Estimates, from a fitted model

Each compound, then its ML-estimated total thermal conductivity [W/(m K)]
InSn, 48.0
CuRu, 47.8
Na2ZrW4O15, 1.94
ScAsO3, 4.71
Rb$_2$Ge(TlS$_3$)$_2$, 0.53
DyAsSe, 1.97
AgLu(MoO$_4$)$_2$, 1.84
Tl$_4$Fe$_3$Te$_6$Mo$_6$Se$_{15}$, 0.91
CuRuO$_2$, 13.9
R3 GeAs$_2$O$_6$, 5.1
SnAs$_7$Au$_3$, 1.73
ORhSb, 9.2
Zn0.95Cd0.05Se, 7.3
P$\bar{3}$m1 Hf$_{0.99}$Fe$_{0.01}$S$_2$, 7.5
NbMn2Te2, 2.83
KGa$_3$As$_2$Se$_2$, 2.16